Compound & Space group & System & Theory & Frequency ω at which the normalized cumulative κ$_L$ reaches 90% [1/cm] \\
\hline
MnAs$_2$O$_6$ & P-31m & T = 300 K & ML-r²SCAN+U & 304 \\
La$_2$Hg$_2$O$_5$ & P4$_2$/m & T = 300 K & ML-r²SCAN & 117 \\